Task: estimate the ML-r2SCAN+rVV10 result for Bi4B6As2Se11 [Ia-3d].
Answer: formation energy from the elements -0.16 eV atom⁻¹

Task: estimate the ML-r2SCAN+rVV10 result for P42/nmc ZrO2(001) on Pm-3m SrZrO3(110) (remark: this method failed a lab check).
Answer: work of interfacial separation 2.22 J m-2

Task: estimate the ML-RPBE result for the Hf6MnBi2(11-22) surface [P-62m].
Answer: C adsorption energy (RPBE) 0.56 eV

Task: estimate the ML-r²SCAN result for CaCdSn [P63/mcm].
Answer: room-temperature resistivity 56 uOhm cm